Machine-learning estimates (not first-principles results).

Calculations on AlxGa1−xSb (x = 0.125)/InAs1−xPx (x = 0.1875) grown on GaAs0.3125Sb0.6875(001) with ML-HSE06 with spin–orbit coupling (remark: this method failed a lab check) yield a valence band offset ΔEv (positive if lower in the second layer) of 0.7 eV. With ML-r²SCAN, we obtain for the Hg impurity in Cu at T = 750 K a free energy change per solute atom on segregation from the bulk to grain boundaries of -0.5 eV. With ML-r2SCAN+rVV10, we obtain for Ti-terminated Ti2GaC(0001) with an Au(111) overlayer (remark: this method failed a lab check) an interfacial work of separation of 4.3 J/m^2. With ML-r²SCAN, we obtain for CsTa2O4 in Pmmn a rigidity modulus of 44 GPa.